Calculated results with some random noise added

| Formula | Space group | System | Functional | Remark | Result |
|---|---|---|---|---|---|
| cubic aluminium arsenide | F-43m, No. 216 | diffusion of interstitial phosphorus, zinc-blende, singly positive | approximate HSE06 | - | 3D migration barrier 0.65 eV |
| W | Im-3m | Cu migration by the vacancy mechanism, bcc, on W's site, paired with a vacancy of W | approximate r²SCAN | - | 3D migration barrier 1.84 eV |
| rhombohedral lithium metatantalate | R3c, No. 161 | diffusion of interstitial zirconium, rhombohedral, net charge +4 | approximate r²SCAN | The r2SCAN search in the smaller supercell gave a path whose top lies 0.2 eV above this path's highest saddle in that same cell; In r2SCAN the search met a form with two or more host atoms on other elements' sites, 1.7 eV under the path's top | 3D migration barrier 4.53 eV |
| monoclinic indium gallium zinc oxide | P2/m, No. 10 | diffusion of interstitial boron, ordered crystalline, triply positive | approximate r²SCAN | - | migration barrier Em in the [0 1 0] direction 1.42 eV |
| WS2 | P63/mmc | Ru migration by the interstitial mechanism, bulk 2H, charge 0, unpaired electrons: 2 | approximate r²SCAN | - | 2D migration barrier in the (0 0 1) plane 0.82 eV |
| hexagonal tungsten(IV) selenide | P63/mmc, No. 194 | migration of the S_Se–V_Se pair, bulk 2H, net charge 0 | approximate r²SCAN | - | 2D migration barrier in the (0 0 1) plane 3.09 eV |
| cubic boron monoarsenide | F-43m, No. 216 | diffusion of interstitial germanium, zinc-blende, net charge 0 | approximate r²SCAN | - | 3D migration barrier 1.45 eV |
| cubic gallium(III) phosphide | F-43m, No. 216 | migration of the Si_Ga–V_Ga pair, zinc-blende, doubly negative | approximate r²SCAN | - | 3D migration barrier 3.22 eV |
| hexagonal gallium(III) nitride | P63mc, No. 186 | diffusion of interstitial tantalum, wurtzite, triply positive | approximate r²SCAN | In r2SCAN a form with the displaced host atom further from the guest, or the host further rearranged, lies up to 0.2 eV below the lowest compact form | 2D migration barrier in the (0 0 1) plane 1.22 eV |
| hexagonal carborundum | P63mc, No. 186 | diffusion of interstitial sulfur, 4H, net charge 0 | approximate r²SCAN | - | 2D migration barrier in the (0 0 1) plane 1.38 eV |
| cubic zinc telluride | F-43m, No. 216 | diffusion of interstitial bromine, zinc-blende, singly positive | approximate r²SCAN | The final single points moved r2SCAN's barrier by -0.15 eV, so it depends on the k-points, or on which electronic state a run finds | 3D migration barrier 0.2 eV |
| HfO2 | P21/c | In migration by the vacancy mechanism, monoclinic, on Hf's site, paired with a vacancy of Hf, charge -5 | approximate r²SCAN | The guest and the vacancy have formal charges of one sign, so they may repel, and be kept together only by the definition | migration barrier Em in the [0 0 1] direction 3.15 eV |